Predictions of a model fitted to DFT for possibly hypothetical materials (not calculations).

Sc2BeS4 (space group Fd-3m, #227), hydrogen interstitial defect (H_i) by ML-HSE06 (remark: further charges may be stable) => (+/0) charge transition level above the VBM 1.55 eV
R-3m RbSmO2(10-14) on I4/mmm La2O2Te(103) by ML-r2SCAN+rVV10 with HSE06 band edges (remark: 4f levels left out) => valence-band edge of RbSmO2 above that of La2O2Te -2.10 eV
InBrF2 (space group Imma, #74) by ML-r2SCAN => high-frequency dielectric constant 2.99
HgCa4Se5 (space group R3m, #160), vacant selenium site (Vac_Se) by an ML model of the study of a defect (r2SCAN+rVV10, against HSE06's band edges) (remark: further charges may be stable) => defect formation energy at mid-gap under the most favorable growth conditions 1.48 eV